Machine-learning estimates, not calculations

ML-predicted r2SCAN+rVV10 run on hexagonal BN (0001)/CdF₂ (111) junction finished: work of interfacial separation = 0.3 J/m²
ML-predicted r2SCAN+rVV10 run on PbF₂ (110)/Cs₂HgO₂ (001) junction finished: work of interfacial separation = 0.2 J/m²